ML-r²SCAN predicts that the neutral point defect Va<sub>Mg</sub> in MgNb<sub>2</sub>O<sub>6</sub> (P4<sub>2</sub>/mnm) (Mg-rich) has a formation enthalpy of 8.89 eV.
ML-r²SCAN gives the neutral point defect Va<sub>B</sub> in BCoZn (C2/m) (B-rich) a formation enthalpy of 1.05 eV.
ML-r²SCAN gives the neutral point defect Va<sub>O</sub> in AlO<sub>6</sub>PSn (P4<sub>2</sub>nm) (O-rich) a formation enthalpy of 4.42 eV.
ML-r²SCAN gives the neutral point defect Va<sub>Ge</sub> in Ge<sub>3</sub>O<sub>14</sub>PdSc<sub>4</sub> (R-3m) (Ge-rich) a formation enthalpy of 9.74 eV.
ML-r²SCAN gives a neutral S vacancy in Mg2SiS4 (Pnma) (S-rich) a formation enthalpy of 3.11 eV.
ML-r²SCAN gives the neutral point defect Va<sub>In</sub> in InP<sub>3</sub> (R-3m) (In-rich) a formation enthalpy of 1.70 eV.
ML-r²SCAN gives the neutral point defect Va<sub>N</sub> in NSrTa (P4/nmm) (N-rich) a formation enthalpy of 4.11 eV.
ML-r²SCAN predicts that the neutral point defect Va<sub>Pt</sub> in AsMgPt<sub>5</sub> (P4/mmm) (Pt-rich) has a formation enthalpy of 1.11 eV.